Note: every value here is a machine-learned estimate of the named method's result; none was calculated or measured. Some random noise has been added.

Result for the interface between Sn(100) and HfN(001) containing 8.0e14 H atoms per square centimetre (remark: not checked against measurements), surrogate DFT (r2SCAN) level, relaxed work of separation (cost per unit area of detaching the film, with the impurity on the more favourable face): 1.01 J/m2.
Q: What is the surrogate hybrid DFT (HSE06) binding energy (positive if they attract) (between neutral defects) for B in an interstitial position adjacent to a Cl atom occupying a Se lattice site (B_i–Cl_Se) in zinc selenide? A: 1.2 eV.
According to surrogate r2SCAN+rVV10, the relaxed interfacial work of separation for Pt(111) on Al2SiO5(101) with 6.6 atoms of P per square nanometre trapped beneath the film (remark: this method failed a lab check: a work of adhesion's change between two substrates) equals about 0.84 J/m2.
We report the surrogate DFT (r2SCAN) best-site segregation energy (interface minus semiconductor interior) for NiSi (MnP type) on Ge(100) with N on a host lattice site at the interface (remark: an idealized interface) as about -2.10 eV.
Modelling a palladium–platinum defect pair (Pd_i–Pt_Si) in Si with surrogate hybrid DFT (HSE06), one finds that the complex binding energy for neutral defects (energy cost of separating the pair) is about 1.6 eV.
Turning to an extra H atom between lattice sites located at the Si(110)/RhSi boundary (remark: an idealized interface), the surrogate DFT (r2SCAN) segregation energy (final minus initial energy as the dopant leaves the semiconductor interior for the best interface site) amounts to about -1.0 eV.
